Within ML-r²SCAN, a Ca$_5$Au$_3$ contact to β-Ga$_2$O$_3$(100) is found to have an interface energy per unit area of -3.21 J m-2.